Machine-learning estimates, not calculations

[ML-r2SCAN+rVV10] PbTiO₃(100) (P4mm) covered by MoP₂(010) (Cmc2₁) (remark: this method failed a lab check: work of separation): work of separation = 0.52 J/m²
[ML-r2SCAN+rVV10] YNiSb(100) (F4̄3m) covered by ThOS(001) (P4/nmm): work of separation = 1.31 J/m²